compound; theory; remark; work of separation [J/m^2]
P63mc Ru7B3(0001) on Fd-3m C(111); ML-r2SCAN+rVV10; this method failed a lab check; 5.63
cubic ZrN(100) on top of tetragonal TaP(001); ML-r2SCAN+rVV10; this method failed a lab check; 3.22